Rough figures, taken from calculations and perturbed at random.

The approximate HSE (2+/1+) CTL above the VBM for a complex of substitutional Se and substitutional Au in diamond cubic Si is about 0.1 eV.
Result for a complex of Ga-site Mg and a Ga-on-As antisite defect in cubic GaAs, approximate HSE level, complex binding energy (energy released on pairing) for neutral defects: about 0.60 eV.
Modelling F_i at the Al0.25Ga0.75N/GaN(0001) heterointerface (2.85×10¹⁴ per cm²) with approximate r²SCAN, one finds that the energy of an interstitial in bulk Al0.25Ga0.75N relative to the main interface site is about 0.06 eV.
The approximate r2SCAN with HSE06 band edges functional places the n-SBH for the GdSi/Si(001) metal-semiconductor junction, with interfacial P (remark: this method failed its lab check; 4f levels left out) at 0.31 eV.
Turning to a complex of Hf-site Ti and O-site F in HfZrO4 (Pc, an ordered alloy), the approximate HSE (1+/0) CTL above the VBM amounts to 3.9 eV.
Estimated hole barrier from phosphorene into Cu2WS4 for Cu2WS4/phosphorene bilayer (remark: this method failed a lab check: barrier for holes) (approximate r2SCAN+rVV10 with HSE06 band edges): 0.98 eV.
The approximate HSE functional places the (1+/0) CTL below the CBM for a complex of Zr-site Ga and Zr-site Al in m-ZrO2 (remark: the host may rearrange around Al_Zr–Ga_Zr(+1)) at about 5.03 eV.
We report the approximate HSE complex binding energy (energy released on pairing) for neutral defects for N on Si's site next to interstitial H in diamond cubic Si (Fd-3m) as 1.97 eV.
Next is a vacancy of O next to a vacancy of O in wurtzite BeO (P63mc), where approximate PBE0 puts the (0/1−) CTL above the VBM at about 8.20 eV.
